Mg2Si2AsP3 in C2, Cu on Si's site, in the growth that favours it most by ML-r²SCAN with HSE06 band edges (remark: further charges may be stable) => defect formation energy at mid-gap 2.5 eV